A fitted model's guesses for possibly hypothetical materials (not first-principles results):

ML-DFT-r2SCAN run on orthorhombic Ca2Zn5Sn [Cmcm] finished: absorptive part ε2 of the complex permittivity for 633 nm light = 18
ML-r2SCAN+rVV10 run on orthorhombic Eu4BaC [Cmcm] finished: absorptive part ε2 of the complex permittivity for 633 nm light = 10
ML-DFT-r2SCAN run on orthorhombic MgFePd [Imma] finished: absorptive part ε2 of the complex permittivity for 633 nm light = 18
ML-DFT-r2SCAN run on Zr9Ta3Ag3Hg2C5 [P4mm] finished: absorptive part ε2 of the complex permittivity for 633 nm light = 19
ML-DFT-r2SCAN run on trigonal BaCaZn2Ge2 [P-3m1] finished: absorptive part ε2 of the complex permittivity for 633 nm light = 23
ML-DFT-r2SCAN run on rhombohedral La3YMg4Pt6 [R-3m] finished: absorptive part ε2 of the complex permittivity for 633 nm light = 14
ML-DFT-r2SCAN run on trigonal Zr10Ge6C [P-31m] finished: absorptive part ε2 of the complex permittivity for 633 nm light = 18
ML-DFT-r2SCAN run on Mn3Fe5B4 [Cmmm] finished: absorptive part ε2 of the complex permittivity for 633 nm light = 23
ML-DFT-r2SCAN run on orthorhombic Co2Si [Cmcm] finished: absorptive part ε2 of the complex permittivity for 633 nm light = 22
ML-DFT-r2SCAN run on orthorhombic BaSr2Ca9Ag12 [Pmm2] finished: absorptive part ε2 of the complex permittivity for 633 nm light = 9
ML-r2SCAN+rVV10 run on In6Ga2Cu3BPt3 [P-42m] finished: absorptive part ε2 of the complex permittivity for 633 nm light = 23
ML-DFT-r2SCAN run on orthorhombic Mg3Zn5 [Fddd] finished: absorptive part ε2 of the complex permittivity for 633 nm light = 25